# Properties predicted by machine learning for materials that may not exist

| Formula | Space group | Method | Remark | Highest Γ-point phonon frequency [1/cm] |
|---|---|---|---|---|
| Zr2MoC3 | P-3m1 | ML-r2SCAN | without LO-TO splitting | 692 |